# Machine-learning estimates for materials that may not exist (not first-principles results)

crystal; symmetry; method; result
calcium zinc tungsten oxide (Ca₃Zn₃W₂O₁₂); C2; ML-DFT-HSE06; electronic part of the relative permittivity (εel) 3.90
CsErSiO₄; P3̄m1; ML-DFT-HSE06; electronic part of the relative permittivity (εel) 2.97
cesium tin chloride (Cs₂SnCl₄); Cmce; ML-DFT-r2SCAN; electronic dielectric permittivity εel (r2SCAN meta-GGA) 3.45
SnSi₃O₈; Immm; ML-DFT-HSE06; electronic part of the relative permittivity (εel) 3.42
Bi3AlO6; P1; ML-DFT-HSE06; electronic part of the relative permittivity (εel) 4.73
Ag₃ReO₄Te; P2₁3; ML-DFT-r2SCAN; electronic dielectric permittivity εel (r2SCAN meta-GGA) 6.12
Rb₃Y(BO₃)₂; Cmmm; ML-DFT-r2SCAN; electronic part of the relative permittivity (εel) 2.76
PbSbF₇; P2₁/m; ML-DFT-HSE06; electronic part of the relative permittivity (εel) 2.56
HfSc₈Ge₃O₂₀; Cmc2₁; ML-DFT-r2SCAN; electronic dielectric permittivity εel (r2SCAN meta-GGA) 4.06
La₂Ho₂Ti₃SnO₁₄; R3̄m; ML-DFT-HSE06; electronic part of the relative permittivity (εel) 4.68
Cs₆Cl₅F; C2/m; ML-DFT-r2SCAN; electronic dielectric permittivity εel (r2SCAN meta-GGA) 2.39
C₁₂H₁₃ClO₄; P1̄; ML-DFT-HSE06; electronic part of the relative permittivity (εel) 2.77
CuP₄N₇; Pmn2₁; ML-DFT-r2SCAN; electronic part of the relative permittivity (εel) 4.65
gallium vanadium oxide (GaV₃O₉); P2₁; ML-r2SCAN+U and HSE06; electronic part of the relative permittivity (εel) 3.42
gallium yttrium oxide (Ga₄Y₂O₉); C2/m; ML-DFT-r2SCAN; electronic dielectric permittivity εel (r2SCAN meta-GGA) 3.63
CoNi4O5; Pmn21; ML-r2SCAN+U and HSE06; electronic part of the relative permittivity (εel) 5.05
Tb3CuGeSe7; P63; ML-r2SCAN and r2SCAN+rVV10; electronic part of the relative permittivity (εel) 8.5
Ba3SiSn2O9; P21212; ML-DFT-r2SCAN; electronic part of the relative permittivity (εel) 3.59
erbium silver molybdenum oxide (ErAgMo₂O₈); C2/m; ML-DFT-HSE06; electronic part of the relative permittivity (εel) 4.16
YCr₄In₃Te₄O₂₄; P1̄; ML-r2SCAN+U and HSE06; electronic part of the relative permittivity (εel) 4.30
CdGa18As18S; R3; ML-r2SCANh; electronic part of the relative permittivity (εel) 10.4
SrMoF5; P42/n; ML-DFT-HSE06; electronic part of the relative permittivity (εel) 2.24
Ba₅V₃O₁₂I; P6₃/m; ML-DFT-r2SCAN; electronic part of the relative permittivity (εel) 3.51
Ca₁₆Ge₇P₂PdO₃₆; Cc; ML-PBEsol+U; electronic part of the relative permittivity (εel) 3.65